Estimates from a network trained on simulations (not simulated directly):

With ML-DFT (r2SCAN), we obtain for CuSi2P3 (space group Cc) an electronic permittivity by r2SCAN of 13. With ML-hybrid DFT (HSE06), we obtain for Ba3Ga2ZrO8 (space group #164) an electronic permittivity of 3.7.